ML-r²SCAN+rVV10 with HSE06 band edges gives single-layer ZrSe2 contacted by Ag(111) (remark: this method failed a lab check) a Schottky barrier Φ_n of 0.21 eV. ML-r²SCAN+rVV10 with HSE06 band edges predicts that single-layer SnS contacted by Mo(110) (remark: this method failed a lab check) has a Schottky barrier Φ_n of 0.88 eV.